Rough figures, taken from calculations and perturbed at random.

If approximate r2SCAN+rVV10 is used for monolayer WS2 on Al(100), the resulting unrelaxed work of separation W$_{sep}$ is 0.67 J/m².
The approximate r2SCAN prediction for the unrelaxed work of separation of largely disordered Zr$_3$Cr on top of Al$_2$O$_3$, with 7 interfacial O atoms per nm² (remark: a learned potential made the glass) is about 2.29 J/m².
According to approximate r2SCAN, the unrelaxed work of separation for W$_3$Os on top of SiO$_2$ (remark: a learned potential made the glass) equals 1.24 J/m².
This section concerns 1L TiS$_3$ supported on TiN(100), whose unrelaxed work of separation W$_{sep}$ in approximate r2SCAN+rVV10 is 1.10 J/m².
The entry for 1L SnS$_2$ supported on Pd(100) records the approximate r2SCAN+rVV10 unrelaxed work of separation W$_{sep}$ as 2.0 J/m².
We report the approximate r2SCAN unrelaxed work of separation for CoHf on top of SiO$_2$ (remark: a learned potential made the glass) as about 1.66 J/m².
We consider monolayer GaSe on As(0001), for which the approximate r2SCAN+rVV10 unrelaxed work of separation W$_{sep}$ is 0.1 J/m².
Within the approximate r2SCAN approximation, the unrelaxed work of separation for Nb$_3$Rh on top of ZrO$_2$ (remark: a learned potential made the glass) takes the value about 3.10 J/m².
Note on largely disordered HfSr on amorphous Al2O3 with 2 O/nm² between them (remark: a learned potential made the glass): unrelaxed work of separation with approximate r2SCAN is 4.20 J/m².
[approximate r2SCAN] The unrelaxed work of separation for largely disordered NiTa on top of HfO$_2$, with 4.5 interfacial O atoms per nm² (remark: a learned potential made the glass) is about 2.74 J/m².
Approximate r2SCAN+rVV10 puts the unrelaxed work of separation W$_{sep}$ for 1L MoS$_2$ supported on TaC(100) at about 0.80 J/m².
